Estimates for ideal, clean interfaces

Formula, Functional, Remark, W_sep [J m-2]
Fm-3m Rh(100) on R3m MoS2(0001), estimated r²SCAN+rVV10, this method failed a lab check: work of separation, 1.99
Im-3m Li(100)/Fm-3m TaC(100) interface, estimated r²SCAN+rVV10, -, 1.64